Surrogate-model predictions

According to ML-HSE06, the vacancy-iron pair (V_Mo–Fe_Mo) in 2H-MoS2 (P63/mmc, #194) has a binding energy (positive if they attract) (Fermi level at mid-gap) of 0.09 eV.
According to estimated HSE06, the tin-rhenium pair (Sn_Mg–Re_Mg) in rock-salt MgO has a binding energy (positive if they attract) (Fermi level at the valence band's top) of -2.37 eV.
At the surrogate HSE06 level, W migration by the interstitial mechanism in Al2O3 (C2/m) (θ-phase, charge +4) shows a migration barrier of 2.01 eV.
At the ML-r²SCAN level, diffusion of interstitial manganese in zinc-blende GaAs (F-43m, #216) (charge state 0) shows a migration barrier of 0.4 eV.
According to surrogate HSE06, the cobalt-sulfur pair (Co_i–S_P) in zinc-blende InP has a binding energy (positive if they attract) (S_P(+1) + Co_i(+1) → S_P–Co_i(+2)) of -0.36 eV.
At the ML-estimated HSE06 level, the hafnium-arsenic pair (Hf_Si–As_O) in low quartz (SiO2) (remark: shallow levels aren't counted) shows a transition level above valence band (+4/+3) of 0.73 eV.
At the ML-HSE06 level, the iron-molybdenum pair (Fe_i–Mo_W) in 2H-WSe2 (P63/mmc, #194) (remark: shallow levels aren't counted) shows a transition level below conduction band (+2/+1) of 0.98 eV.
According to surrogate HSE06, diffusion of interstitial iron in zinc-blende ZnSe (F-43m, #216) (charge state +1) has a migration barrier of 0.37 eV.
According to ML-HSE06, the lithium-yttrium pair (Li_i–Y_Ge) in diamond-cubic Ge (Fd-3m, #227) has a binding energy (positive if they attract) (Y_Ge(-1) + Li_i(+1) → Y_Ge–Li_i(0)) of 0.46 eV.
According to ML-predicted r²SCAN, Mg migration by the vacancy mechanism in Si (Fd-3m) (diamond-cubic, on Si's site, paired with a vacancy of Si, charge -2) has a migration barrier of 1.88 eV.
At the ML-r²SCAN level, diffusion of interstitial carbon in wurtzite AlN (P63mc, #186) (charge state 0) shows a migration barrier of 1.83 eV.
According to ML-HSE06, the tungsten-antimony pair (W_Ga–Sb_Ga) in beta-Ga2O3 (remark: shallow levels aren't counted) has a transition level above valence band (+3/+2) of 2.93 eV.
At the estimated HSE06 level, the sulfur-aluminum pair (S_O–Al_In) in bixbyite In2O3 (Ia-3, #206) (remark: shallow levels aren't counted) shows a transition level above valence band (+4/+2) of 1.01 eV.
According to ML-HSE06, the sulfur-iron pair (S_O–Fe_Si) in ZrSiO4 (I41/amd, #141) has a binding energy (positive if they attract) (Fe_Si(-2) + S_O(0) → Fe_Si–S_O(-2)) of 0.62 eV.
At the ML-HSE06 level, the germanium-beryllium pair (Ge_Si–Be_C) in 3C-SiC shows a binding energy (positive if they attract) (Be_C(0) + Ge_Si(0) → Be_C–Ge_Si(0)) of 0.42 eV.
At the surrogate HSE06 level, C on O's site next to Sn on Zn's site in wurtzite ZnO (P63mc) shows a binding energy (positive if they attract) (C_O(0) + Sn_Zn(+2) → C_O–Sn_Zn(+2)) of 0.67 eV.